# Surrogate-model predictions for real and hypothetical materials

| formula | space group | system | method | remark | result |
|---|---|---|---|---|---|
| cubic WYBaKO6 | F-43m, No. 216 | - | ML-r²SCAN | - | estimated band gap 2.95 eV |
| KBaScPoO6 | P21/m | - | ML-r²SCAN | - | hole mass 2.70 m_e |
| crystalline Zr3ScC4/HfSiO4, with 7 O/nm² at the interface | - | - | ML-r²SCAN | a learned potential made the glass; this method failed a lab check | effective work function 4.23 eV |
| V in Al at 750 K | - | - | ML-r²SCAN | - | free energy of segregation to grain boundaries -0.22 eV |
| monoclinic Mg5HfBaK2Se9 (111) | P2_1/c, No. 14 | - | ML-r2SCAN+rVV10 | - | surface energy 0.52 J/m2 |
| Zr0.6Tb0.4O1.8/GaN interface | - | - | ML-r2SCAN with hybrid band edges | a learned potential made the glass; this method failed a lab check; 4f levels left out | electron barrier 1.44 eV |
| non-crystalline As16Sb30Se54 | - | - | ML-r²SCAN | a learned potential made the glass | static dielectric constant 22.5 |
| palmierite-type V2Sr3O8 | - | neutral O vacancy, O-rich regime | ML-r2SCAN+U | - | defect formation energy 5.42 eV |